Estimates from a network trained on simulations for materials that may not exist (not calculations):

With ML-r2SCAN meta-GGA, we obtain for amorphous zirconium-tantalum-silicon (69 at.% Zr, 26 at.% Ta and 5 at.% Si) (remark: a learned potential made the glass) a density of 8.62 g/cm3.

Calculations on amorphous Co84Si7Al9 with ML-r2SCAN meta-GGA (remark: a learned potential made the glass) yield a density of 8.01 g/cm3.

With ML-r2SCAN+rVV10, we obtain for amorphous W74Sn15Si11 oxide (remark: a learned potential made the glass) a density of 5.24 g/cm3.

With ML-r2SCAN+rVV10, we obtain for amorphous Si70La30 oxide (remark: a learned potential made the glass) a density of 3.71 g/cm3.

Calculations on non-crystalline Si-Zn-Ti-O (cation ratio Si:Zn:Ti = 58:21:21) with ML-r2SCAN+rVV10 (remark: a learned potential made the glass) yield a density of 2.98 g/cm3.

Calculations on amorphous S oxynitride with 5% N with ML-r2SCAN+rVV10 (remark: a learned potential made the glass) yield a density of 2.91 g/cm3.

With ML-r2SCAN+rVV10, we obtain for non-crystalline Mg/Si-doped Ga2O3 (21 cation % Mg and 3 cation % Si) (remark: a learned potential made the glass) a density of 4.72 g/cm3.

With ML-r2SCAN meta-GGA, we obtain for amorphous Fe65Lu19P10Hf6 (remark: a learned potential made the glass) a density of 9.25 g/cm3.